Surrogate-model predictions

Crystal, Symmetry, System, Functional, Remark, Result
Mg1 O1, -, La–N complex (La(Mg)–N(O)), estimated HSE06, shallow levels aren't counted, (2+/4+) CTL above the VBM 0.04 eV
2H-MoS2, P63/mmc, N on S's site next to a vacancy of S, ML-predicted HSE06, shallow levels aren't counted, (0/+) CTL above the VBM 0.25 eV
In1 P1, -, Ga–O complex (Ga(P)–O(P)), ML-predicted HSE06, shallow levels aren't counted, (+/2+) CTL above the VBM 0.25 eV
wurtzite GaN, P63mc, Ca on Ga's site next to interstitial C, ML-predicted HSE06, shallow levels aren't counted, (0/+) CTL above the VBM 1.73 eV